Estimates, from a fitted model

Columns: ML-estimated atomic volume Ω [Å³ per atom]; ML-estimated coefficient of thermal conductivity [W/(m K)]; ML-estimated melting point [K]; ML-estimated linear thermal expansion coefficient [ppm/°C]
KH6Ge3PO7 = 12.80, 1.62, 700, 19.7
Mg3FeSi5Rh9 = 13.73, 17.4, 1700, 10.7
Br10N6Y = 30.6, 1.18, 410, 30.5
Na2C5NIF = 18.31, 1.51, 750, 29.9
KH2AuO2 = 14.66, 1.00, 590, 26.1
CaRb2F4 = 19.65, 1.88, 1200, 24.4
VLi5I2O8F2 (P21/c) = 12.37, 1.11, 850, 25.8
Li3K3Si2F12 = 13.00, 1.51, 810, 28.7
Zn3Nb3P = 15.57, 9.1, 1700, 10.2
MnHBrO = 15.75, 2.19, 850, 18.4
BiB3H6N9O = 10.93, 1.83, 590, 25.5
Ce0.84Sm0.16O1.8 = 13.88, 6.4, 2600, 11.4
Mo3NbK3H4S15 = 22.6, 1.25, 790, 28.4
K4H7P4Pb2O18 (P21/c) = 12.82, 0.94, 870, 22.0
LaOBS0.6Se1.4 = 22.2, 1.69, 1200, 13.2
BiLiS2O8 = 12.79, 1.49, 960, 15.0
Pd2Br2S2O7 = 17.45, 3.54, 600, 20.3
MgNd2BaS5 = 24.0, 1.05, 1700, 14.3
Ga1.98Cu0.02O3 = 10.42, 13.1, 2000, 6.0
CaN2NiO7 = 11.46, 2.26, 920, 21.5
Mg0.08Cd0.92CO3 = 11.30, 3.08, 1300, 12.5
AsH5CNS2 = 13.35, 1.74, 450, 26.4
Zn3Rb2Te4 = 32.5, 0.87, 1100, 22.7
EuIn3Cu2 = 21.3, 24.1, 1000, 18.1